Predictions of a model fitted to DFT for possibly hypothetical materials (not calculations)

Calculations on P4/mmm FeNi(100) on R-3c CaCO3(10-11) with ML-r²SCAN+rVV10 with HSE06 band edges (remark: this method failed a lab check) yield a ΦBn of 2.97 eV.
With ML-r2SCAN meta-GGA, we obtain for a dilute V solute in bcc Nb a heat of solution with respect to the pure elemental solute of 0.25 eV.
Calculations on As vacancy in Ca3Ga2As4 (space group C2/c) with ML-r²SCAN with HSE06 band edges (remark: further charges may be stable) yield a donor level (+1/0) above Ev of 0.44 eV.
With ML-r2SCAN meta-GGA, we obtain for HgRuF6 (space group Fm-3m) (temperature: 300) an average lattice thermal conductivity κL at room temperature without isotope scattering (Boltzmann transport equation, r2SCAN) of 1.33 W m⁻¹ K⁻¹.
With an ML model of the study of a defect (r²SCAN+rVV10, against HSE06's band edges), we obtain for interstitial Fe in Mg3CdTe4 (space group P-43m) (remark: further charges may be stable) a defect formation energy at mid-gap under the most favorable growth conditions of 2.18 eV.
Calculations on the Cu(Au) alloy at 900 K with ML-r2SCAN meta-GGA yield a grain boundary segregation free energy of -0.32 eV.
With ML-r²SCAN, quasi-harmonic to first order, we obtain for C1 Cr1 Ni1 (space group Pnma) an average linear CTE at room temperature (r2SCAN) of 8.3 10⁻⁶/K.
With ML-HSE06 hybrid DFT, we obtain for Br6 Cd1 Rb2 Tl2 (space group C2/m) a predicted band gap of 3.74 eV.